Neural-network predictions

At the ML-DFT-r2SCAN level, non-crystalline H7N8O7Si78 (ρ = 2.172 g/cm³) (remark: a learned potential made the glass) shows a static relative permittivity of 13.6. According to ML-DFT-r2SCAN, non-crystalline Al0.64Sr0.21Ba0.15OxNy (N/(N+O) = 0.48) (remark: a learned potential made the glass) has a static relative permittivity of 12.2. At the ML-DFT-r2SCAN level, non-crystalline Si0.47Y0.29Hf0.24OxNy (N/(N+O) = 0.3) (remark: a learned potential made the glass) shows a static relative permittivity of 13.4. At the ML-DFT-r2SCAN level, non-crystalline Ge0.78Mg0.22OxNy (N/(N+O) = 0.5) (remark: a learned potential made the glass) shows a static relative permittivity of 10.5.